Machine-learning estimates, not calculations

Calculations on In in place of one Hf atom beside a B_Hf substitution in monoclinic HfO2 (P21/c) with ML-HSE06 (remark: shallow levels aren't counted) yield a ε(+1/0) − E_V of 0.63 eV.
Calculations on Sc replacing an Al atom paired with a C_i interstitial in α-Al2O3 with ML-predicted HSE06 (remark: shallow levels aren't counted) yield a transition level above valence band (+1/0) of 3.78 eV.
With surrogate HSE06, we obtain for P replacing a Si atom beside Cl substituting for O in zircon (ZrSiO4) (remark: shallow levels aren't counted) a 0/-2 ionization level above the VBM of 5.76 eV.
Calculations on the F_O-N_O pair in cuprite Cu2O with ML-HSE06 (remark: shallow levels aren't counted) yield a transition level above valence band (+1/0) of 0.22 eV.
Calculations on the In-on-Si substitution with In on the Hf sublattice as its nearest neighbour in HfSiO4 (I41/amd) with ML-predicted HSE06 (remark: shallow levels aren't counted) yield a E(+1/0) − E_VBM of 0.23 eV.
Calculations on an extra, interstitial carbon atom next to a potassium atom at an interstitial site in bulk 2H-WSe2 with ML-predicted HSE06 (remark: shallow levels aren't counted) yield a transition level for +3/+2 relative to the VBM of 0.32 eV.
With ML-HSE06, we obtain for a complex of a C_O substitution and Te in place of one O atom in hexagonal La2O3 (remark: shallow levels aren't counted) a +6/+4 thermodynamic level (from VBM) of 2.6 eV.
Calculations on interstitial Cu immediately neighbouring a single Nb atom replacing Be in wurtzite BeO with ML-HSE06 (remark: shallow levels aren't counted) yield a +2/+1 level relative to the VBM of 5.48 eV.
Calculations on Sb on Sn's site next to interstitial vanadium (V, which isn't a vacancy) in rutile SnO2 (P42/mnm) with ML-estimated DFT-HSE06 (remark: shallow levels aren't counted) yield a transition level above valence band (+4/+3) of 1.7 eV.
Calculations on the Ta_Ga-Te_O pair in β-Ga2O3 with ML-estimated HSE06 (remark: shallow levels aren't counted) yield a ε(+1/0) referenced to the valence band edge of 3.64 eV.
With estimated HSE06, we obtain for the Sr_Zn-V_Te pair in ZnTe (F-43m) (remark: shallow levels aren't counted) a transition level above valence band (+2/0) of 1.02 eV.
With ML-HSE06, we obtain for a nearest-neighbor pair of substitutional N on the Si sublattice and a B_Si substitution in 4H-SiC (remark: shallow levels aren't counted) a transition level above valence band (-1/-2) of 3.03 eV.
With surrogate HSE, we obtain for a complex of the vanadium interstitial and a missing antimony atom in zincblende GaSb (remark: shallow levels aren't counted) a (0/−) charge transition level above the VBM of 0.6 eV.
With surrogate hybrid DFT (HSE06), we obtain for the complex formed by an interstitial vanadium atom and calcium-site yttrium in fluorite CaF2 (remark: shallow levels aren't counted) a (-1/-2) thermodynamic transition level above the valence band edge of 9.32 eV.
With ML-HSE06, we obtain for a complex of Sn at a site normally held by Zr and interstitial Co at nearest-neighbour separation in monoclinic ZrO2 (P21/c) (remark: shallow levels aren't counted) a +2/+1 charge-state transition energy above the VBM of 2.68 eV.
Calculations on Na on Al's site next to interstitial C in wurtzite AlN (P63mc) with ML-estimated HSE06 (remark: shallow levels aren't counted) yield a E(+3/+2) − E_VBM of 0.67 eV.
Calculations on the C-on-O substitution in the first coordination shell of F substituting for O in alpha-SnO (P4/nmm) with ML-HSE06 (remark: shallow levels aren't counted) yield a transition level above valence band (+5/+1) of 0.02 eV.
With ML-estimated HSE06, we obtain for As at a site normally held by In and C on the P sublattice on neighbouring sites in zinc-blende InP (F-43m) (remark: shallow levels aren't counted) a position of the 0/-1 level above the VBM of 1.21 eV.
Calculations on Zn on In's site next to a vacancy of In in bixbyite In2O3 with ML-HSE06 (remark: shallow levels aren't counted) yield a location of ε(-1/-4) above the valence band edge of 2.58 eV.
With surrogate HSE06, we obtain for F occupying one As site in the first coordination shell of interstitial Na in zinc-blende GaAs (remark: shallow levels aren't counted) a +3/+1 level, VBM-referenced of 0.28 eV.
With estimated HSE06, we obtain for the 1NN complex of Cu at a site normally held by Ga with a single Sn atom replacing Ga in wurtzite GaN (remark: shallow levels aren't counted) a ε(+1/0) − E_V of 0.29 eV.
Calculations on beryllium substituting for silicon next to an extra, interstitial copper atom in alpha-quartz SiO2 with ML-estimated HSE06 (remark: shallow levels aren't counted) yield a +1/0 charge-state transition energy above the VBM of 2.24 eV.
Calculations on a nearest-neighbor pair of a H atom at an interstitial site and Sr at a B site in cubic BN with surrogate HSE06 (remark: shallow levels aren't counted) yield a ε(0/-2) referenced to the valence band edge of 5.27 eV.
With ML-predicted HSE06, we obtain for the V_Si-Mn_i pair in silicon (remark: shallow levels aren't counted) a (0/-1) level measured from the valence band maximum of 0.89 eV.
Calculations on a vacancy of As next to interstitial Fe in zinc-blende AlAs (F-43m) with ML-HSE06 (remark: shallow levels aren't counted) yield a +1/0 charge-state transition energy above the VBM of 1.13 eV.
Calculations on a P atom occupying a Ti site paired with interstitial Cu in rutile TiO2 (P42/mnm) with surrogate HSE06 (remark: shallow levels aren't counted) yield a position of the +3/+2 level above the VBM of 1.64 eV.
With ML-HSE06, we obtain for a complex of an I_As substitution and an O_As substitution in cubic BAs (F-43m) (remark: shallow levels aren't counted) a +1/-1 thermodynamic level (from VBM) of 1.72 eV.
Calculations on F on O's site next to Te on O's site in quartz-type GeO2 with ML-estimated HSE06 (remark: shallow levels aren't counted) yield a E(+1/-1) − E_VBM of 4.06 eV.
With surrogate HSE06, we obtain for one In atom in place of a host Mg atom and a single Cu interstitial side by side in rock-salt MgO (remark: shallow levels aren't counted) a ε(+3/+2) − E_V of 1.93 eV.
With ML-HSE06, we obtain for a complex of a Mo atom occupying a Zn site and W in place of one Zn atom in sphalerite ZnSe (remark: shallow levels aren't counted) a location of ε(+1/0) above the valence band edge of 1.51 eV.
With ML-HSE06, we obtain for one Ge atom in place of a host Y atom and a single Mo atom replacing Y side by side in cubic Y2O3 (remark: shallow levels aren't counted) a location of ε(-2/-3) above the valence band edge of 5.2 eV.
Calculations on a H interstitial defect complexed with a vanadium interstitial defect in β-Si₃N₄ with ML-estimated DFT-HSE06 (remark: shallow levels aren't counted) yield a (−/0) acceptor level above the valence band of 4.67 eV.